# A fitted model's guesses (not calculations)

## orthorhombic Sr2Ag5Sn3 (No. 72)
ML-DFT (r2SCAN) results
elastic stiffness constant C33: 83 GPa

## hexagonal Ca3AlN3 (No. 176), (0001) surface, from the bulk band edges
ML-hybrid DFT (HSE06) results
conduction band minimum below the vacuum level: 2.1 eV